According to ML-r²SCAN, Y₂Sc₅Cu₄Ge₅Pd [No. 123] has a formation energy with spin-orbit coupling of -0.77 eV/atom.